Estimates for ideal, clean interfaces

Within estimated r2SCAN+rVV10, a cubic V₃Sn (100)/scheelite HfGeO₄ (001) stack (remark: this method failed a lab check: work of separation) is found to have an ideal work of separation of 2.6 J m⁻².